## non-crystalline silicon yttrium aluminum oxynitride (Y/(Si+Y+Al) = 0.34, Al/(Si+Y+Al) = 0.29, N/(N+O) = 0.5)
ML-DFT (r2SCAN) results
remark: a learned potential made the glass
ε_s: 12.8

## non-crystalline Se0.67Si0.13Te0.13Ge0.07
ML-DFT (r2SCAN) results
remark: a learned potential made the glass
ε_s: 9.0

## non-crystalline Nb0.64Ta0.28Ti0.08O2.46
ML-DFT (r2SCAN) results
remark: a learned potential made the glass
ε_s: 22.9

## non-crystalline W0.71Ga0.17Si0.12O2.62
ML-DFT (r2SCAN) results
remark: a learned potential made the glass
ε_s: 8.5